Machine-learning estimates, not calculations

ML-estimated HSE06 run on alpha-GaN, complex of a single Y atom replacing Ga and the Cu-on-Ga substitution at nearest-neighbour separation finished: neutral-state association energy = 0.17 eV
estimated HSE06 run on monoclinic HfO2, C at an O site next to a K atom at an interstitial site finished: complex binding energy with E_F at the conduction band's bottom = 0.49 eV